Output of a DFT surrogate for known or invented materials (not simulated directly):

Calculations on LaCo2Si2 (P21/c) with ML-DFT (r2SCAN) yield a reflectance (450 nm) of 44.2 %. Calculations on V12PtAl3 (P-1) with ML-DFT (r2SCAN) yield a reflectance (450 nm) of 56.6 %. With ML-DFT (r2SCAN), we obtain for Sc2WAl (Fm-3m) a reflectance (450 nm) of 51.8 %. With ML-DFT (r2SCAN), we obtain for BaSrCuGe2Si (Fmmm) a reflectance (450 nm) of 41.6 %. Calculations on SrYCrB (F-43m) with ML-DFT (r2SCAN) yield a reflectance (450 nm) of 41.8 %. Calculations on ErOsGa3 (Pm-3m) with ML-DFT (r2SCAN) yield a reflectance (450 nm) of 47.1 %. Calculations on NiCu3 (Fm-3m) with ML-DFT (r2SCAN) yield a reflectance (450 nm) of 59.8 %. With ML-DFT (r2SCAN), we obtain for Mg2Mn2Au3 (P2/c) a reflectance (450 nm) of 59.6 %. With ML-DFT (r2SCAN), we obtain for Sc2Co2Ru2SnSb (P4mm) a reflectance (450 nm) of 46.8 %. With ML-DFT (r2SCAN), we obtain for Rh4Ga3As (Pm) a reflectance (450 nm) of 48.1 %. Calculations on La2AgAuAs2 (P-6m2) with ML-DFT (r2SCAN) yield a reflectance (450 nm) of 44.3 %. With ML-DFT (r2SCAN), we obtain for Sc4GeSiN2 (P-6m2) a reflectance (450 nm) of 49.0 %. With ML-DFT (r2SCAN), we obtain for Sc13Zn8Co14Au3 (Fmm2) a reflectance (450 nm) of 53.1 %. Calculations on Ca2Rh4InSb3 (P-4m2) with ML-DFT (r2SCAN) yield a reflectance (450 nm) of 44.9 %. With ML-DFT (r2SCAN), we obtain for Pd2ScIr2 (Pmm2) a reflectance (450 nm) of 58.6 %. Calculations on Hf3MgTi3ZnIr4 (P4/mmm) with ML-DFT (r2SCAN) yield a reflectance (450 nm) of 47.2 %. With ML-DFT (r2SCAN), we obtain for Mg8Sc10AgAu (P-3m1) a reflectance (450 nm) of 50.9 %. Calculations on Ca2AlSi (P21/m) with ML-DFT (r2SCAN) yield a reflectance (450 nm) of 43.4 %. Calculations on dirhodium phosphide (Rh2P) (Pnma) with ML-DFT (r2SCAN) yield a reflectance (450 nm) of 47.9 %. With ML-DFT (r2SCAN), we obtain for Pt2Rh4GaMn (P4/mmm) a reflectance (450 nm) of 63.7 %. With ML-DFT (r2SCAN), we obtain for Y2Ru (Pnma) a reflectance (450 nm) of 54.0 %. With ML-DFT (r2SCAN), we obtain for Zr2SeS2 (P3) a reflectance (450 nm) of 26.1 %. With ML-DFT (r2SCAN), we obtain for Y2Pt4GaAl3 (P-4m2) a reflectance (450 nm) of 43.0 %. With ML-DFT (r2SCAN), we obtain for Sr2Mg4CoAu3 (P42/mmc) a reflectance (450 nm) of 65.2 %. With ML-DFT (r2SCAN), we obtain for HfRuLa (I4mm) a reflectance (450 nm) of 52.0 %. With ML-DFT (r2SCAN), we obtain for Ca12Zn6Ge (Im-3) a reflectance (450 nm) of 58.6 %. Calculations on SrZr2La9 (P4/mmm) with ML-DFT (r2SCAN) yield a reflectance (450 nm) of 66.2 %. Calculations on RhTi4Te10 (C2/m) with ML-r²SCAN+rVV10 yield a reflectance (450 nm) of 40.6 %. Calculations on NiPPt4 (R-3m) with ML-r²SCAN+rVV10 yield a reflectance (450 nm) of 54.2 %. With ML-DFT (r2SCAN), we obtain for CaSn (Cmcm) a reflectance (450 nm) of 48.0 %. Calculations on YCo2Cu3 (P6/mmm) with ML-DFT (r2SCAN) yield a reflectance (450 nm) of 54.6 %. Calculations on BaMgGa10Ag4 (F-43m) with ML-DFT (r2SCAN) yield a reflectance (450 nm) of 71.9 %.